Machine-learning estimates, not calculations

Pm-3m SrTl(111) on Fd-3m ScNi2(100); ML-r2SCAN+rVV10; work of separation: 2.11 J/m²
CuAl2(101) grown on GdNbO4(110); ML-r2SCAN+rVV10 (remark: this method failed a lab check: work of separation); work of separation: 1.1 J/m²
AuZn(100) grown on ZnGa2O4(100); ML-r2SCAN+rVV10 (remark: this method failed a lab check: work of separation); work of separation: 1.82 J/m²
FeNi(001) grown on MgO(100); ML-r2SCAN+rVV10 (remark: this method failed a lab check: work of separation); work of separation: 1.41 J/m²